O8 Sn1 Zr3 (Ia-3, #206), neutral vacancy on the zirconium sublattice, Zr-rich by ML-DFT (r2SCAN) => total moment difference (final − initial) 0.6 Bohr magnetons
Fe5 Nb3 (Pbam, #55), neutral vacancy on the iron sublattice, Fe-rich by ML-DFT (r2SCAN) => total moment difference (final − initial) -2.4 Bohr magnetons
Co2 Ga8 Ni8 Ru1 (P21/m, #11), neutral vacancy on the cobalt sublattice, Co-rich by ML-DFT (r2SCAN) => total moment difference (final − initial) 1.4 Bohr magnetons
Ge2H26C22N6O9 (I-4, #82), neutral vacancy on the carbon sublattice, C-rich by ML-r2SCAN+rVV10 => total moment difference (final − initial) 0.0 Bohr magnetons
Co3 Ni1 (Pm-3m, #221), neutral vacancy on the cobalt sublattice, Co-rich by ML-DFT (r2SCAN) => total moment difference (final − initial) -1.6 Bohr magnetons
S1 Sn1 (P-6m2, #187), neutral vacancy on the tin sublattice, Sn-rich by ML-DFT (r2SCAN) => total moment difference (final − initial) 0.0 Bohr magnetons
O6 Pb1 Sr1 Te1 (P312, #149), neutral vacancy on the oxygen sublattice, O-rich by ML-DFT (r2SCAN) => total moment difference (final − initial) 0.0 Bohr magnetons
Mg2Ti3S8 (C2/m), neutral Ti vacancy, Ti-rich by ML-DFT (r2SCAN) => total moment difference (final − initial) 0.0 Bohr magnetons
Mn3Ga2Si3O12 garnet, neutral vacancy on the gallium sublattice, Ga-rich by ML-r2SCAN+U => total moment difference (final − initial) 1.6 Bohr magnetons
N4 Ta3 Ti1 (Pm-3m, #221), neutral vacancy on the titanium sublattice, Ti-rich by ML-DFT (r2SCAN) => total moment difference (final − initial) 0.0 Bohr magnetons
Zr3Ga (Pm-3n), neutral Zr vacancy, Zr-rich by ML-DFT (r2SCAN) => total moment difference (final − initial) 0.0 Bohr magnetons
YBaO3 (Pnma), neutral O vacancy, O-rich by ML-r2SCAN+U => total moment difference (final − initial) -0.4 Bohr magnetons